| compound | space group | functional | mean electron effective mass [m_e] |
|---|---|---|---|
| CsPtPaSe3 | Cmcm | ML-r2SCAN | 16.9 |
| double perovskite Ca2InTaO6 | - | ML-r2SCAN | 0.97 |